formula & symmetry & method & spectral reflectance R(λ) at 450 nm [%] \\
\hline
Bi$_{3}$Au$_{4}$ & I4/mmm & ML-r2SCAN & 68.5 \\
YbCuGa & P$\bar{6}$2m & ML-r2SCAN & 52.5 \\
La$_{3}$Rh$_{2}$Ag$_{3}$ & Cmcm & ML-r2SCAN & 50.2 \\
Th$_{9}$CaSi$_{6}$ & I4/m & ML-r2SCAN & 54.1 \\